Surrogate-model predictions

{"formula": "YZn (110) (Pm-3m) covered by NbTe₄ (100) (P4/mcc)", "xc": "ML-estimated r2SCAN+rVV10", "work of interfacial separation [J m⁻²]": 1.8}
{"formula": "Fm-3m ThSe(100) on P4/mmm TiAl(001)", "xc": "ML-estimated r2SCAN+rVV10", "work of interfacial separation [J m⁻²]": 2.3}
{"formula": "RuAl (111) (Pm-3m) covered by YbIn (100) (Pm-3m)", "xc": "ML-estimated r2SCAN+rVV10", "work of interfacial separation [J m⁻²]": 3.9}
{"formula": "ZrTe₅ (010) (Cmcm) covered by Ti₅Al₂C₃ (0001) (R-3m)", "xc": "ML-estimated r2SCAN+rVV10", "work of interfacial separation [J m⁻²]": 2.3}
{"formula": "InGaO₃ (11-20) (P6₃/mmc) covered by CaAg (001) (Cmcm)", "xc": "ML-estimated r2SCAN+rVV10", "remark": "this method failed a lab check: work of separation", "work of interfacial separation [J m⁻²]": 2.4}
{"formula": "P42/mnm CrO2(100) on P42/mnm MnF2(100)", "xc": "ML-estimated r2SCAN+rVV10", "remark": "this method failed a lab check: work of separation", "work of interfacial separation [J m⁻²]": 1.2}
{"formula": "Pnma Ir2Si(010) on Cmcm Pd3S(001)", "xc": "ML-estimated r2SCAN+rVV10", "work of interfacial separation [J m⁻²]": 3.1}
{"formula": "CsO (011) (Immm) covered by YGe₃ (001) (Cmcm)", "xc": "ML-estimated r2SCAN+rVV10", "remark": "this method failed a lab check: work of separation", "work of interfacial separation [J m⁻²]": 0.4}
{"formula": "CuMnAs (001) (P4/nmm) covered by MoSi₂ (001) (I4/mmm)", "xc": "ML-estimated r2SCAN+rVV10", "work of interfacial separation [J m⁻²]": 3.2}
{"formula": "Ba₂MgWO₆ (111) (Fm-3m) covered by ScAlN₂ (100) (Pmc2₁) [wurtzite (11-20)]", "xc": "ML-estimated r2SCAN+rVV10", "work of interfacial separation [J m⁻²]": 1.7}
{"formula": "La₂O₃ (01-11) (P-3m1) covered by CuAu (101) (P4/mmm)", "xc": "ML-estimated r2SCAN+rVV10", "remark": "this method failed a lab check: work of separation", "work of interfacial separation [J m⁻²]": 0.9}
{"formula": "Pt (110) (Fm-3m) covered by MgAu (110) (Pm-3m)", "xc": "ML-estimated r2SCAN+rVV10", "work of interfacial separation [J m⁻²]": 3.4}
{"formula": "R3m ZrCl2(0001) on P42/mnm MgF2(110)", "xc": "ML-estimated r2SCAN+rVV10", "work of interfacial separation [J m⁻²]": 0.2}
{"formula": "P-4m2 InGaSb2(100) [zincblende (110)] on Fm-3m HfO2(110)", "xc": "ML-estimated r2SCAN+rVV10", "work of interfacial separation [J m⁻²]": 0.9}
{"formula": "P-6m2 TaN(10-10) on P63/mmc K3As(10-11)", "xc": "ML-estimated r2SCAN+rVV10", "remark": "this method failed a lab check: work of separation", "work of interfacial separation [J m⁻²]": 0.8}
{"formula": "Fd-3m ZrW2(111) on P6/mmm YCo5(11-21)", "xc": "ML-estimated r2SCAN+rVV10", "work of interfacial separation [J m⁻²]": 4.8}
{"formula": "ScNiSb (110) (F-43m) covered by Mo₂GaC (10-10) (P6₃/mmc)", "xc": "ML-estimated r2SCAN+rVV10", "remark": "this method failed a lab check: work of separation", "work of interfacial separation [J m⁻²]": 1.7}
{"formula": "Pd₃B (001) (Pnma) covered by Tc (0001) (P6₃/mmc)", "xc": "ML-estimated r2SCAN+rVV10", "work of interfacial separation [J m⁻²]": 3.9}
{"formula": "CoB (210) (Pnma) covered by ScSe (100) (Fm-3m)", "xc": "ML-estimated r2SCAN+rVV10", "work of interfacial separation [J m⁻²]": 2.4}
{"formula": "RbLuO₂ (10-14) (R-3m) covered by TaS₂ (0001) (P6₃/mmc)", "xc": "ML-estimated r2SCAN+rVV10", "remark": "this method failed a lab check: work of separation", "work of interfacial separation [J m⁻²]": 0.7}
{"formula": "Pd₄Se (001) (P-42₁c) covered by LaCd (100) (Pm-3m)", "xc": "ML-estimated r2SCAN+rVV10", "work of interfacial separation [J m⁻²]": 4.2}
{"formula": "R-3m LiRhO2(0001) on P63/mmc GaS(0001)", "xc": "ML-estimated r2SCAN+rVV10", "work of interfacial separation [J m⁻²]": 0.4}
{"formula": "AlInN₂ (100) (Pmc2₁) [wurtzite (11-20)] covered by InVO₄ (011) (Cmcm)", "xc": "ML-estimated r2SCAN+rVV10", "work of interfacial separation [J m⁻²]": 2.4}
{"formula": "ScF₃ (100) (Pm-3m) covered by ZnSnP₂ (100) (I-42d)", "xc": "ML-estimated r2SCAN+rVV10", "work of interfacial separation [J m⁻²]": 0.7}
{"formula": "Al (001)/Si-terminated Ti₃SiC₂ (0001) interface", "xc": "ML-estimated r2SCAN+rVV10", "remark": "this method has passed no lab check, and failed one on pairs that react", "work of separation (WoS) [J m⁻²]": 2.3}
{"formula": "Ta₂Si (112) (I4/mcm) covered by TmAu (110) (Pm-3m)", "xc": "ML-estimated r2SCAN+rVV10", "work of interfacial separation [J m⁻²]": 3.1}
{"formula": "ZnS (100) (F-43m) covered by SrTiO₃ (100) (Pm-3m)", "xc": "ML-estimated r2SCAN+rVV10", "work of interfacial separation [J m⁻²]": 1.2}
{"formula": "AgYTe₂ (001) (P-42₁m) covered by BaS₃ (001) (P-42₁m)", "xc": "ML-estimated r2SCAN+rVV10", "work of interfacial separation [J m⁻²]": 0.9}
{"formula": "Pm-3m HoTl(111) on P63/mmc MgMoN2(10-10)", "xc": "ML-estimated r2SCAN+rVV10", "remark": "this method failed a lab check: work of separation", "work of interfacial separation [J m⁻²]": 2.2}
{"formula": "P4/mmm MnPd(001) on Pnma Ir3Si4(100)", "xc": "ML-estimated r2SCAN+rVV10", "work of interfacial separation [J m⁻²]": 3.7}
{"formula": "Sc₃InN (100) (Pm-3m) covered by Be (10-10) (P6₃/mmc)", "xc": "ML-estimated r2SCAN+rVV10", "work of interfacial separation [J m⁻²]": 2.6}
{"formula": "TaN (100) (Fm-3m) covered by Mn₃Ga (001) (I4/mmm)", "xc": "ML-estimated r2SCAN+rVV10", "work of interfacial separation [J m⁻²]": 2.7}